# Approximate values from a learned model for known or invented materials

ML-r2SCAN+rVV10 with HSE06 band edges run on R-3m SmSI(0001) on F-43m AlP(100) (remark: 4f levels left out) finished: ΔE_v (SmSI relative to AlP) = -1.29 eV
ML-r2SCAN+rVV10 with HSE06 band edges run on AuSn(0001)/cubic C(100) (remark: this method failed a lab check) finished: n-type barrier height = 4.36 eV
ML-HSE06, on the structure from r2SCAN+U run on Sn6O11 (P1) finished: ε_inf = 4.53
ML-r2SCAN+rVV10 with HSE06 band edges run on Pm-3m RuAl(100) on I41/amd NbBO4(110) (remark: this method failed a lab check) finished: n-type barrier height = 0.71 eV
ML-DFT-HSE06 run on hexagonal Rb₃Fe₂Br₉ (P6₃/mmc) finished: ε_inf = 3.58
ML-DFT-HSE06 run on trigonal RbYRuH₆ (P3m1) finished: predicted band-gap energy = 3.63 eV
ML-r2SCAN+rVV10 run on rhombohedral ordered GeTe₀.₂₅S₁.₇₅ (R3m), sulfur–germanium anti-site defect pair, charge: 0 finished: close anti-site pair energy = 2.74 eV
ML-r2SCAN+rVV10 run on hexagonal Hf₆NiSb₂ (P6̄2m) finished: predicted band-gap energy = 0.00 eV
ML-r2SCAN+rVV10 run on orthorhombic NbV₃Ge₂O₁₄ (Pna2₁) finished: predicted band-gap energy = 2.87 eV
ML-DFT-r2SCAN run on PtAl2 on AlGaN2(10-10) finished: energy per unit interface area = 1.17 J m-2
ML-DFT-r2SCAN run on YSb on AlGaN₂(101̄0) finished: energy per unit interface area = 0.98 J m-2
ML-DFT-r2SCAN run on hexagonal PrZnCd (P6̄2m) (remark: 4f levels left out) finished: predicted band-gap energy = 0.00 eV